According to ML-DFT-r2SCAN, Sr$_2$Ca$_4$Sc$_3$V$_3$O$_{18}$ (#8) (T = 300 K) has a lattice component of thermal diffusivity of 0.70 mm²/s.
At the ML-DFT-r2SCAN level, Mn$_2$VS$_4$ (#2) (T = 300 K) shows a lattice component of thermal diffusivity of 3.34 mm²/s.
At the ML-DFT-r2SCAN level, CsSc$_5$S$_8$ (#12) (T = 300 K) shows a lattice component of thermal diffusivity of 1.68 mm²/s.
At the ML-DFT-r2SCAN level, Na$_2$Er$_2$B$_2$TeO$_{10}$ (#14) (T = 300 K) shows a lattice component of thermal diffusivity of 1.42 mm²/s.
According to ML-r²SCAN+rVV10, ZrSnSeS3 (Pmn21) (at 300 K) has a lattice component of thermal diffusivity of 1.79 mm²/s.
At the ML-DFT-r2SCAN level, GdLa3O6 (C2) (at 300 K) shows a lattice component of thermal diffusivity of 3.12 mm²/s.
At the ML-DFT-r2SCAN level, SrSb$_2$O$_6$ (#162) (T = 300 K) shows a lattice component of thermal diffusivity of 5.0 mm²/s.
At the ML-r²SCAN+rVV10 level, K$_3$CeY$_2$S$_6$ (#12) (T = 300 K) shows a lattice component of thermal diffusivity of 2.63 mm²/s.
At the ML-DFT-r2SCAN level, Cs$_2$MgCl$_4$ (#55) (T = 300 K) shows a lattice component of thermal diffusivity of 0.56 mm²/s.
According to ML-r²SCAN+U, HoNbCd$_3$NiO$_8$ (#148) (T = 300 K) has a lattice component of thermal diffusivity of 1.21 mm²/s.
According to ML-r²SCAN+rVV10, Rb4HfTe4 (I-42m) (at 300 K) has a lattice component of thermal diffusivity of 0.41 mm²/s.
At the ML-DFT-r2SCAN level, ZnPuO$_3$ (#161) (T = 300 K) shows a lattice component of thermal diffusivity of 1.34 mm²/s.
According to ML-DFT-r2SCAN, Cs2K4La6B6O21 (Imm2) (at 300 K) has a lattice component of thermal diffusivity of 0.57 mm²/s.
According to ML-r²SCAN+rVV10, Cs$_2$Te (#62) (T = 300 K) has a lattice component of thermal diffusivity of 0.41 mm²/s.
According to ML-r²SCAN+rVV10, Ca6Se5S (C2/m) (at 300 K) has a lattice component of thermal diffusivity of 6.6 mm²/s.
According to ML-DFT-r2SCAN, YCrSe (#198) (T = 300 K) has a lattice component of thermal diffusivity of 2.37 mm²/s.
According to ML-DFT-r2SCAN, Ba$_{23}$Sr$_8$CdO$_{32}$ (#123) (T = 300 K) has a lattice component of thermal diffusivity of 0.74 mm²/s.
At the ML-DFT-r2SCAN level, YbIn$_2$O$_4$Cl (#123) (T = 300 K) shows a lattice component of thermal diffusivity of 3.46 mm²/s.
At the ML-DFT-r2SCAN level, Al$_2$SeO$_6$ (#58) (T = 300 K) shows a lattice component of thermal diffusivity of 9.5 mm²/s.
According to ML-DFT-r2SCAN, Ba3HfPb2O9 (P-3m1) (at 300 K) has a lattice component of thermal diffusivity of 1.25 mm²/s.
At the ML-r²SCAN+U level, NaCoF4 (P21/c) (at 300 K) shows a lattice component of thermal diffusivity of 0.71 mm²/s.
At the ML-DFT-r2SCAN level, Cu$_2$CdGeS$_4$ (#31) (T = 300 K) shows a lattice component of thermal diffusivity of 2.35 mm²/s.
According to ML-DFT-r2SCAN, Na$_7$NbO$_6$ (#146) (T = 300 K) has a lattice component of thermal diffusivity of 1.02 mm²/s.
According to ML-DFT-r2SCAN, CsIO$_4$ (#88) (T = 300 K) has a lattice component of thermal diffusivity of 0.47 mm²/s.
According to ML-r²SCAN+U, Ba$_2$ZnCuF$_{10}$ (#147) (T = 300 K) has a lattice component of thermal diffusivity of 0.57 mm²/s.
At the ML-r²SCAN+rVV10 level, YInBr6 (C2) (at 300 K) shows a lattice component of thermal diffusivity of 0.64 mm²/s.
At the ML-r²SCAN+rVV10 level, K$_3$CeLa$_2$Se$_6$ (#12) (T = 300 K) shows a lattice component of thermal diffusivity of 2.22 mm²/s.
According to ML-r²SCAN+U, Mg$_2$FeOsO$_6$ (#146) (T = 300 K) has a lattice component of thermal diffusivity of 3.22 mm²/s.
At the ML-DFT-r2SCAN level, Ca$_3$Te$_2$O$_9$ (#194) (T = 300 K) shows a lattice component of thermal diffusivity of 1.10 mm²/s.
At the ML-DFT-r2SCAN level, SrSnAs2 (I-42d) (at 300 K) shows a lattice component of thermal diffusivity of 0.53 mm²/s.
According to ML-DFT-r2SCAN, double perovskite Ca$_3$TeO$_6$ (T = 300 K) has a lattice component of thermal diffusivity of 1.33 mm²/s.